These calculated values have been blurred a little, so none is exact

formula, symmetry, system, method, remark, result
silicon, -, nearest-neighbour pair of the Cl_i defect and S substituting for Si, approximate HSE06, -, binding energy (positive if they attract) (between neutral defects) 2.44 eV
monoclinic HfO2, -, carbon atom occupying an oxygen site paired with nitrogen in place of one oxygen atom, approximate HSE06, the host may rearrange around C_O–N_O(+5); the host may rearrange around C_O(+6); C_O(+6) may not be converged; a level of C_O–N_O may be missing, binding energy for C_O(+6) + N_O(-1) → C_O–N_O(+5) 3.09 eV
2H-MoS2, -, F at a site normally held by S paired with P at a site normally held by S at nearest-neighbour distance, approximate HSE06, -, 0/-1 charge-state transition energy above the VBM 0.95 eV
GeO2, P42/mnm, "S migration by the interstitial mechanism, rutile, charge +2", approximate HSE06, -, migration barrier (along [1 1 0]) 1.77 eV